At the ML-r2SCAN+U level, ZnCoO3 in Pnma, No. 62 shows a ΔH_f of -1.1 eV/atom.

At the ML-r2SCAN+rVV10 level, Si4H8Na2N8O10 in P-1, No. 2 shows a ΔH_f of -1.3 eV/atom.

At the ML-r2SCAN level, LaAgNi5ThS8 in Pmmm shows a ΔH_f of -1.0 eV/atom.

At the ML-r2SCAN level, CaMnPb5Au in P4/mmm, No. 123 shows a ΔH_f of -0.2 eV/atom.

At the ML-r2SCAN level, ScRuSn3 in I4mm, No. 107 shows a ΔH_f of -0.2 eV/atom.

According to ML-r2SCAN, GdVON2 in Pna21, No. 33 has a ΔH_f of -2.0 eV/atom.

At the ML-PBEsol level, Li6Sc2Sn3Mo4 in F-43m, No. 216 shows a ΔH_f of -0.1 eV/atom.

At the ML-r2SCAN level, Ta4Zn2In5AgO18 in R3, No. 146 shows a ΔH_f of -2.2 eV/atom.

At the ML-HSE06 level, CaTa2N4 in Pnma, No. 62 shows a ΔH_f of -1.3 eV/atom.

According to ML-r2SCAN+rVV10, Ti(BrO3)2F2 in P21 has a ΔH_f of -1.2 eV/atom.

According to ML-optB86b-vdW, InV in P-3m1, No. 164 has a ΔH_f of 0.0 eV/atom.

According to ML-r2SCAN, Pt3ScBi2 in P-3m1, No. 164 has a ΔH_f of -0.6 eV/atom.

At the ML-revTPSS level, Cr5Ga3Mo6Pt3C2 in R-3m, No. 166 shows a ΔH_f of -0.2 eV/atom.

According to ML-r2SCAN, Li3Nb5GaCu13Mo2 in P1, No. 1 has a ΔH_f of 0.0 eV/atom.

According to ML-r2SCAN, La3CoGe in P21/m, No. 11 has a ΔH_f of -0.4 eV/atom.

According to ML-r2SCAN, RhIrPt in Cmcm has a ΔH_f of 0.0 eV/atom.

At the ML-r2SCAN+rVV10 level, K2SnSe2 in P21/c, No. 14 shows a ΔH_f of -1.0 eV/atom.

According to ML-r2SCAN, Ru2HfSn in P4/mmm, No. 123 has a ΔH_f of -0.6 eV/atom.

At the ML-r2SCAN level, Ni5Al3 in Cmmm shows a ΔH_f of -0.6 eV/atom.

At the ML-r2SCAN level, LiNpO4 in P21/c, No. 14 shows a ΔH_f of -2.6 eV/atom.

At the ML-r2SCAN+rVV10 level, Dy3PaC4 in I212121, No. 24 shows a ΔH_f of -0.5 eV/atom.

According to ML-HSE06, CuMoO4 (copper molybdate) in I-4m2, No. 119 has a ΔH_f of -1.4 eV/atom.

According to ML-r2SCAN+U+rVV10, Al5CuBi3O13 in P21, No. 4 has a ΔH_f of -2.5 eV/atom.

According to ML-r2SCAN, HfZrMn4 in R3m has a ΔH_f of -0.2 eV/atom.